CdAl₂HfP₄ (I4̄2m), temperature: 300
functional: ML-r2SCAN
r2SCAN-BTE orientationally averaged lattice thermal conductivity at 300 K in the isotopically pure limit: 14.6 W/(m·K)

spinel ZnCo₂S₄, 300 K
functional: ML-r2SCAN
monoisotopic lattice thermal conductivity: 27.9 W/(m·K)